Machine-learning estimates, not calculations

Calculations on R-3m CdCl2(0001) on F-43m GaN(110) with ML-predicted r2SCAN+rVV10 yield a work of separation of 0.33 J/m².

With ML-predicted r2SCAN+rVV10, we obtain for hexagonal Ta3AlC2 (0001) on top of monoclinic indium germanate (110) (remark: this method failed a lab check: work of separation) a work of separation of 3.27 J/m².

With ML-predicted r2SCAN+rVV10, we obtain for Pm-3m RuAl(100) on Fm-3m Pd(111) a work of separation of 4.52 J/m².

Calculations on Im-3m Ta(110) on Fm-3m NiO(100) with ML-predicted r2SCAN+rVV10 (remark: this method failed a lab check: work of separation) yield a work of separation of 1.52 J/m².

Calculations on CrB-type nickel monoboride (010) on top of tetragonal barium trisulfide (100) with ML-predicted r2SCAN+rVV10 (remark: this method failed a lab check: work of separation) yield a work of separation of 1.01 J/m².

Calculations on hexagonal niobium nitride (10-11) on top of orthorhombic BaPdS2 (110) with ML-predicted r2SCAN+rVV10 (remark: this method failed a lab check: work of separation) yield a work of separation of 2.35 J/m².

With ML-predicted r2SCAN+rVV10, we obtain for AlB2-type ThNi2 (10-11) on top of rhombohedral cadmium chloride (0001) (remark: this method failed a lab check: work of separation) a work of separation of 0.51 J/m².

Calculations on Im-3m Na(111) on Im-3m V(100) with ML-predicted r2SCAN+rVV10 yield a work of separation of 1 J/m².

Calculations on fcc copper (111) on top of cubic germanium telluride (100) with ML-predicted r2SCAN+rVV10 (remark: this method failed a lab check: work of separation) yield a work of separation of 1.6 J/m².

With ML-predicted r2SCAN+rVV10, we obtain for γ′-Cu3Al (100) on top of trigonal dititanium oxide (0001) a work of separation of 3.96 J/m².

Calculations on R-3m Bi(01-12) on P-3m1 Ti2O(01-11) with ML-predicted r2SCAN+rVV10 yield a work of separation of 1.95 J/m².

Calculations on Pm-3m ErMg(110) on Pnma ZrGe(010) with ML-predicted r2SCAN+rVV10 yield a work of separation of 2.38 J/m².